trigonal LaAsSiO6 (space group P312) | ML-r2SCAN, quasi-harmonic to first order | average linear CTE at 300 K (r2SCAN): 4 10⁻⁶/K
rhombohedral scandium orthoborate (space group R-3c), Be atom occupying a B lattice site | ML-DD-RSH-CAM (remark: further charges may be stable) | ε(0/−1) − E_v: 2.3 eV
AgTa0.25Nb0.75O3/Ba0.5Ca0.5Sn0.25Ge0.75O3 heterojunction on a (001) SrTiO3 substrate | an ML model of a dielectric-dependent hybrid + spin-orbit coupling (remark: this method failed a lab check) | valence band offset of AgTa0.25Nb0.75O3 with respect to Ba0.5Ca0.5Sn0.25Ge0.75O3: 0.9 eV
1L-HfSe2 contacted by zirconium silicon sulfide | ML-r2SCAN+rVV10 | unrelaxed W_sep: 0.3 J/m²